# Predictions of a model fitted to DFT for materials that may not exist (not calculations)

* Pd(001)/CoSi(110) (FeSi type) stack: ML-r2SCAN+rVV10 (remark: this method failed a lab check) interfacial work of adhesion (bounded above by 2γ of the metal) 3.87 J/m^2
* La2CuGe in R3m: ML-r²SCAN R at λ = 450 nm 46.9 %
* La4W8Ga8C3 in P4/mmm: ML-r²SCAN density of states at the Fermi level 0.434 per eV per atom
* strontium ruthenium fluoride (SrRuF6) in P-1, no. 2: ML-r²SCAN lattice vibrational free energy at 600 K -97 meV/atom
* Ca2Zn4AlIn3 in P-4m2: ML-r²SCAN imaginary part of the interband dielectric function at 1.5 eV 17.2
* Sc2Ru2Pd intermetallic in Cmmm, no. 65: ML-r²SCAN imaginary part of the interband dielectric function at 1.5 eV 29.9
* GaTeBr in Pnnm, Br on Te's site, in the growth that favours it most: ML-r2SCAN+rVV10 with HSE06 band edges (remark: further charges may be stable) E_form at the VBM (q = 0) 1.59 eV
* KCs7B2Cl13 in P-4m2, no. 115: ML-r2SCAN+rVV10 predicted minimum direct energy gap 2.09 eV
* InHgSbSe in R3m, no. 160: ML-r2SCAN+rVV10 hole effective mass along the c axis 1.08 m_e
* iridium ruthenium fluoride (IrRuF6) in R-3, no. 148: ML-r²SCAN Curie-Weiss temperature θ_CW -3 K
* Sc4NiSi3 in Pmm2: ML-r²SCAN ρλ product along the least favorable axis 44.7 ×10⁻¹⁶ Ω m²
* CaDy2S4 in Pnma: ML-r2SCAN+rVV10 shifted to the HSE06 gap direct optical absorption onset E_onset at 1 μm⁻¹ 3.27 eV
* La2Ag3Ga4Sn intermetallic in Pmmm, no. 47: ML-r²SCAN Debye temperature (Θ_D) 252 K
* Sr5AgSn2Te9Rh in Cmcm, no. 63: ML-r2SCAN+rVV10 predicted smallest direct gap including spin–orbit coupling (SOC) 0.44 eV
* LiCrO2 in P-3m1, at 300 K: ML-r²SCAN percentage contribution of four-phonon processes to the scattering of heat-carrying phonons 15.5
* V9Cr4Te32Ir3 in C2/m, no. 12: ML-r2SCAN+rVV10 logarithmic derivative of the magnetic moment with respect to volume 0.42